crystal & method & remark & electron barrier [eV] \\
\hline
ZrN (100) on SrMoO$_4$ (001) & ML-r2SCAN+rVV10 with HSE06 band edges & this method failed a lab check & 0.46 \\
Fm-3m Au(111) on P42/mnm GeO2(110), fit 2 & ML-r2SCAN+rVV10 with HSE06 band edges & this method failed a lab check & 0.25 \\
CuTe (001) on Ag$_2$SiO$_3$ (010) & ML-r2SCAN+rVV10 with HSE06 band edges & this method failed a lab check & 0.88 \\
TaMoN (001) on Nb$_2$Se$_9$ (001) & ML-r2SCAN+rVV10 with HSE06 band edges & this method failed a lab check & 0.67 \\
manganese bismuth (10-10) deposited on copper zinc germanium sulfide (001) & ML-r2SCAN+rVV10 with HSE06 band edges & this method failed a lab check & 0.88 \\
Pm-3m LaCd(110) on Pnnm FeP2(010), fit 2 & ML-r2SCAN+rVV10 with HSE06 band edges & this method failed a lab check & 0.35 \\
NiSb (10$\bar{1}$0) on Lu$_2$WO$_6$ (101) & ML-r2SCAN+rVV10 with HSE06 band edges & this method failed a lab check & 0.91 \\
HfRu (100) on monoclinic Ga$_2$O$_3$ (100) & ML-r2SCAN+rVV10 with HSE06 band edges & this method failed a lab check & -0.05 \\
TaC (100) on InSe (0001) [P$\bar{6}$m2] & ML-r2SCAN+rVV10 with HSE06 band edges & this method failed a lab check & -0.37 \\
ThP (100) on AgAlTe$_2$ (110) & ML-r2SCAN+rVV10 with HSE06 band edges & this method failed a lab check & 0.89 \\
AuSn (0001) on HgCdO$_2$ (11$\bar{1}$) & ML-r2SCAN+rVV10 with HSE06 band edges & this method failed a lab check & 0.01 \\
Fm-3m YH2(110) on P3121 GeO2(10-10) & ML-r2SCAN+rVV10 with HSE06 band edges & this method failed a lab check & 0.71 \\
Fm-3m Au(111) on Cmce LaOS(201) & ML-r2SCAN+rVV10 with HSE06 band edges & this method failed a lab check & 1.74 \\
IrO$_2$ (100) on orthorhombic CaSnO$_3$ (010) & ML-r2SCAN+rVV10 with HSE06 band edges & this method failed a lab check & 1.58 \\
Sr$_2$Ru$_3$O$_{10}$ (100) on CuInSe$_2$ (101) & ML-r2SCAN+rVV10 with HSE06 band edges & this method failed a lab check & 0.13 \\
Al (110) on MnF$_2$ (110) & ML-r2SCAN+rVV10 with HSE06 band edges & this method failed a lab check & 2.02 \\
VN (100) on CaTiSiO$_5$ (100) & ML-r2SCAN+rVV10 with HSE06 band edges & this method failed a lab check & 0.43 \\
Al (110) on B$_6$O (0001) & ML-r2SCAN+rVV10 with HSE06 band edges & this method failed a lab check & 0.07 \\
Fm-3m Cu(111) on P-43m Cu3VS4(110) & ML-r2SCAN+rVV10 with HSE06 band edges & this method failed a lab check & 0.76 \\
WC (10$\bar{1}$0) on P (010) & ML-r2SCAN+rVV10 with HSE06 band edges & this method failed a lab check & 0.29 \\
PrMg (111) on GaP (110) & ML-r2SCAN+rVV10 with HSE06 band edges & this method failed a lab check; 4f levels left out & 1.18 \\
NiSi (001) on MgTe$_2$ (110) & ML-r2SCAN+rVV10 with HSE06 band edges & this method failed a lab check & 0.92 \\
P21/m HfTe3(001) on Fm-3m KBr(100) & ML-r2SCAN+rVV10 with HSE06 band edges & this method failed a lab check & 3.86 \\
P-6m2 WN(10-10) on C2/m BaBiO3(111) & ML-r2SCAN+rVV10 with HSE06 band edges & this method failed a lab check & -0.27 \\